Estimates for ideal, clean interfaces

Crystal, Theory, Remark, Work of separation [J/m²]
R-3m PdCoO2(0001) on Fm-3m BaO(100), ML-predicted r2SCAN+rVV10, this method failed a lab check: work of separation, 1.66
ScGe2(010)/CaF2(110) interface, ML-predicted r2SCAN+rVV10, this method failed a lab check: work of separation, 1.2
Al4CO4(010)/BaSiO3(001) interface, ML-predicted r2SCAN+rVV10, -, 0.97
Ni3Sn4(100)/LaZn5(11-21) interface, ML-predicted r2SCAN+rVV10, -, 2.52
CuZn(110) deposited on CdF2(111) (fluorite type), ML-predicted r2SCAN+rVV10, this method failed a lab check: a work of adhesion's change between two substrates, 0.69
Pnnm NiSb2(101) on Im-3m Fe(100), ML-predicted r2SCAN+rVV10, -, 2.74
Au(111)/Mo3Te4(01-12) interface, ML-predicted r2SCAN+rVV10, -, 0.89
Cr3C(010)/Pb2OClF(001) interface, ML-predicted r2SCAN+rVV10, this method failed a lab check: work of separation, 1.68
LaNi2(110)/ferroelectric orthorhombic HfO2(110) interface, ML-predicted r2SCAN+rVV10, this method failed a lab check: work of separation, 2.23
AuSn4(010)/CrN(100) interface, ML-predicted r2SCAN+rVV10, this method failed a lab check: work of separation, 0.9
NbAu2(11-20)/ZrB2(10-11) interface, ML-predicted r2SCAN+rVV10, -, 3.39
Pmn21 WTe2(001) on Cmcm NbB(001), ML-predicted r2SCAN+rVV10, -, 1.27
TaO2(100)/TiSe(10-10) interface, ML-predicted r2SCAN+rVV10, -, 0.67
Im-3m K(100) on Pbca ZnAs(001), ML-predicted r2SCAN+rVV10, this method failed a lab check: work of separation, 0.83
TiSb2(110)/BeSiN2(010) interface, ML-predicted r2SCAN+rVV10, this method failed a lab check: work of separation, 1.35
Cu(111) deposited on Mo-terminated Mo3Si(110) (A15 type), ML-predicted r2SCAN+rVV10, "this method has passed no lab check, and failed one on pairs that react", 4.1
Pm-3m TmAu(110) on Fm-3m MgO(100), ML-predicted r2SCAN+rVV10, this method failed a lab check: work of separation, 0.9
B13C2(01-12)/InN(10-10) interface, ML-predicted r2SCAN+rVV10, this method failed a lab check: work of separation, 3.14
YZn(111)/MnBi(10-10) interface, ML-predicted r2SCAN+rVV10, -, 2.08
Mo(110) deposited on Mg-terminated MgB2(0001) (aluminium diboride type), ML-predicted r2SCAN+rVV10, "this method has passed no lab check, and failed one on pairs that react", 3.13
Ni3Si(100)/Mo2C(111) interface, ML-predicted r2SCAN+rVV10, -, 4.72
IrSi(101)/WC(11-20) interface, ML-predicted r2SCAN+rVV10, -, 3.92
Zn(0001) deposited on Nb2C(01−12) (anti-CdI2 type), ML-predicted r2SCAN+rVV10, "this method has passed no lab check, and failed one on pairs that react", 2.85
Pnma SrSnO3(010) on Pm-3m Mg3NF3(100), ML-predicted r2SCAN+rVV10, -, 3.23
Ni3S2(10-11)/Bi2In4S9(100) interface, ML-predicted r2SCAN+rVV10, this method failed a lab check: work of separation, 0.6
Cu(111)/Co2FeAl(111) interface, ML-predicted r2SCAN+rVV10, -, 3.52
InTe(100)/Nb3Sn(110) interface, ML-predicted r2SCAN+rVV10, -, 2.65
Ni3Sn4(100)/Pt2Si3(0001) interface, ML-predicted r2SCAN+rVV10, -, 2.78
LaRh2(111)/MoP(10-11) interface, ML-predicted r2SCAN+rVV10, -, 2.85
AlGaAs2(100) [zincblende (110)]/SrTa2O6(100) interface, ML-predicted r2SCAN+rVV10, -, 1.52
P63/mmc AlTi4N3(0001) on Im-3m Nb(111), ML-predicted r2SCAN+rVV10, -, 4.01
CoAl(100)/AgScSe2(0001) interface, ML-predicted r2SCAN+rVV10, this method failed a lab check: work of separation, 2.07